Properties predicted by machine learning (not calculations).

- Mg2VO4 (space group C2/m): ML-r2SCAN+U shifted to the HSE06 gap photovoltaic efficiency limit of a 0.5 μm film from direct optical transitions 2.8 %